Estimated by a model fitted to DFT

Q: What does ML-predicted HSE06 give for the 1NN complex of Zn at a site normally held by La with an interstitial C atom in rhombohedral LaAlO3?
A: The binding energy for Zn_La(-1) + C_i(-1) → Zn_La–C_i(-2) is 1.09 eV.

Q: What does ML-predicted HSE06 give for Pd at a site normally held by Si and the N interstitial side by side in silicon?
A: The complex binding energy for total charge +1 is 1.28 eV.